Estimates for ideal, clean interfaces

Q: What does ML-estimated r2SCAN+rVV10 give for P3121 IrGe4(10-11) on P6/mmm LaGa2(10-12)?
A: The work of separation is 2.13 J/m².